Output of a DFT surrogate for materials that may not exist:

| crystal | symmetry | case | functional | surface energy σ [J m⁻²] |
|---|---|---|---|---|
| RbLa2Ti2PaO10 | P4mm | (101) surface | ML-r2SCAN | 0.9 |